# A fitted model's guesses for real and hypothetical materials (not first-principles results)

With ML-r²SCAN + SOC, we obtain for Sn20H18CuN2O10 [P-1, triclinic] a spin-splitting parameter α of the conduction band of 0.000 eV Å.
Calculations on RbPOF4 [P21/c] with ML-r²SCAN + SOC yield a spin-splitting parameter α of the conduction band of 0.000 eV Å.
With ML-r²SCAN + SOC, we obtain for H22C26Br6O5 [P21/m] a spin-splitting parameter α of the conduction band of 0.000 eV Å.
With ML-r²SCAN + SOC, we obtain for CsLiS [Cmcm] a spin-splitting parameter α of the conduction band of 0.000 eV Å.
Calculations on RaLa2F8 [C2/m, monoclinic] with ML-r²SCAN + SOC yield a spin-splitting parameter α of the conduction band of 0.000 eV Å.
Calculations on RbLiBaF4 [P2_1/m, monoclinic] with ML-r²SCAN + SOC yield a spin-splitting parameter α of the conduction band of 0.000 eV Å.
Calculations on Bi4O7Se [P-1] with ML-r²SCAN + SOC yield a spin-splitting parameter α of the conduction band of 0.000 eV Å.
Calculations on K6NbAs3O [P213] with ML-r²SCAN + SOC yield a spin-splitting parameter α of the conduction band of 0.061 eV Å.
With ML-r²SCAN + SOC, we obtain for KLiSnP2 [C2/m, monoclinic] a spin-splitting parameter α of the conduction band of 0.000 eV Å.
With ML-r²SCAN + SOC, we obtain for Ba2Ga(OH)7 [C2/c] a spin-splitting parameter α of the conduction band of 0.000 eV Å.
With ML-r²SCAN + SOC, we obtain for KRbGa2F8 [Cmc2_1, orthorhombic] a spin-splitting parameter α of the conduction band of 0.064 eV Å.
Calculations on Cs3LaSb2O6 [P-3m1, trigonal] with ML-r²SCAN + SOC yield a spin-splitting parameter α of the conduction band of 0.000 eV Å.